Formula; Space group; Functional; Result
Sr6SmMn(BO3)6; P-1; ML-r2SCAN+U and HSE06; sub-gap reflectivity R 0.077
TlGd(BO3)2; R-3; ML-r2SCAN shifted to the HSE06 gap; refractive index along the c axis at 589 nm 1.86